# Output of a DFT surrogate (not calculations)

When tetragonal Ti3CoLa2O10 (I-4m2) is calculated with ML-r2SCAN meta-GGA, the mean phonon frequency is 342 cm-1.

We ran ML-r2SCAN+rVV10 on hexagonal UPtSr (P-6m2) and found that its mean phonon frequency is 91 cm-1.

We ran ML-r2SCAN meta-GGA on triclinic InLuCu2O4 (P-1) and found that its mean phonon frequency is 299 cm-1.

We ran ML-r2SCAN meta-GGA on hexagonal Y5Ge3 (P6_3/mcm) and found that its mean phonon frequency is 135 cm-1.

When monoclinic SnVScO6 (C2/c) is calculated with ML-r2SCAN+U, the mean phonon frequency is 383 cm-1.

When monoclinic Ag5BiRa2Se6 (C2/m) is calculated with ML-r2SCAN meta-GGA, the mean phonon frequency is 92 cm-1.

We ran ML-r2SCAN+rVV10 on orthorhombic Sr6Rb9Ge4B3As14 (Cmmm) and found that its mean phonon frequency is 157 cm-1.

We ran ML-r2SCAN+rVV10 on rhombohedral Ag3AsS3 (silver orthothioarsenite) (R-3) and found that its mean phonon frequency is 147 cm-1.